A fitted model's guesses for possibly hypothetical materials (not first-principles results):

YNi<sub>3</sub>/ZnS(001) stack by ML-DFT (r2SCAN) -> γ<sub>int</sub> -0.8 J/m2
tetragonal I<sub>8</sub>S<sub>9</sub>Ta<sub>4</sub> (I4mm) by ML-r2SCAN+rVV10 -> average electron effective mass 3 m0
Co(0001)/α-In<sub>2</sub>Se<sub>3</sub> monolayer (tetrahedral In down) junction by ML-r2SCAN+rVV10 with HSE06 band edges (remark: this method failed a lab check) -> n-type Schottky barrier height 0.1 eV
BaSn0.5Ge0.5O3/PbHfO3 on CaSnO3(001) by an ML model of a dielectric-dependent hybrid + SOC (remark: this method failed a lab check) -> VBO (BaSn<sub>0.5</sub>Ge<sub>0.5</sub>O<sub>3</sub> − PbHfO<sub>3</sub>) -1.1 eV
glassy Te<sub>0.51</sub>S<sub>0.33</sub>Ge<sub>0.16</sub> by ML-r2SCAN+rVV10 (remark: a learned potential made the glass) -> ρ 4.5 g/cc
LaNi<sub>2</sub>(111) contact to cubic ZrO<sub>2</sub>(111) by ML-r2SCAN+rVV10 with HSE06 band edges (remark: this method failed a lab check) -> n-type Schottky barrier height 0.8 eV
glassy Si<sub>0.57</sub>Al<sub>0.3</sub>Ta<sub>0.13</sub>O<sub>x</sub> by ML-DFT (r2SCAN) (remark: a learned potential made the glass) -> predicted gap with tail states 3.9 eV
tetragonal Nd<sub>6</sub>O<sub>12</sub>Te (P4/mnc) by ML-DFT (r2SCAN) -> K<sub>0</sub> 137 GPa
CdF<sub>2</sub>(110)/CeO<sub>2</sub>(110) by ML-r2SCAN+rVV10 (remark: this method failed a lab check) -> work of separation (WoS) 2.0 J/m2
AgCu2AlSe4 (I-42m) by ML-hybrid DFT (HSE06) -> predicted bandgap 0.0 eV
rhombohedral O<sub>3</sub>S<sub>2</sub>Zr<sub>8</sub> (R-3m) by ML-DFT (r2SCAN) -> formation energy per atom -1.8 eV per atom
cubic lanthanum rhenium oxide La<sub>2</sub>Re<sub>2</sub>O<sub>7</sub> (Fd-3m) by ML-DFT (r2SCAN) -> formation energy per atom -2.6 eV per atom